a-Te-Se-Ca (37 at.% Se and 20 at.% Ca, balance Te); ML-r2SCAN+rVV10 (remark: a learned potential made the glass); mass density (ρ): 4.89 g/cm^3
Co-Ga-Zr-P amorphous alloy (10 at.% Ga, 10 at.% Zr and 4 at.% P, balance Co); ML-r2SCAN (remark: a learned potential made the glass); mass density (ρ): 8.37 g/cm^3